Q: What does ML-r2SCAN+U+rVV10 give for Na5Co6O12 in P-1?
A: The G-modulus is 80 GPa.

Task: estimate the ML model of a dielectric-dependent hybrid + spin-orbit coupling result for PbSnO3/CaHfO3 on a (001) NaSbO3 substrate (remark: this method failed a lab check).
Answer: valence band step from the second layer to the first layer 0.87 eV

Q: What does ML-r²SCAN give for Cs2LaLuO4 in P222_1?
A: The average linear thermal expansivity at T = 300 K is 11.6 ppm/K.

Q: What does ML-r2SCAN+rVV10 give for R-3m Sb(0001) on P-3m1 SnSe2(0001) (remark: this method failed a lab check)?
A: The work of separation is 0.35 J/m^2.

Q: What does ML-r2SCAN+rVV10 give for a CoAl(110)/SrHfO3(001) stack (remark: this method failed a lab check)?
A: The work of separation is 1.53 J/m^2.

Task: estimate the ML-r²SCAN result for the (110) surface of V3Zn3C in Fd-3m.
Answer: γ_surf 2.33 J/m^2

Task: estimate the ML-r²SCAN result for the (110) Mg2Zn3Pt3Rh2 surface in Ia-3d.
Answer: vacuum work function 4.45 eV

Task: estimate the ML-r²SCAN result for Cd2Ga3ICl12 in P21.
Answer: G-modulus 4.48 GPa

Q: What does ML-r²SCAN give for SiSO4 in Pmma?
A: The valence-band hole effective mass is 2.72 m0.

Task: estimate the ML-r²SCAN result for the (110) Be4Rh surface in I4/m.
Answer: γ_surf 2.00 J/m^2

Task: estimate the ML model of a dielectric-dependent hybrid + spin-orbit coupling result for BaTiO3/Ba0.5Sr0.5TiO3 on BaTiO3(001) (remark: this method failed a lab check).
Answer: valence band step from the second layer to the first layer 0.00 eV

Task: estimate the ML-r²SCAN result for BaHfNi2Sb2 in I-42d.
Answer: bulk elastic modulus 83 GPa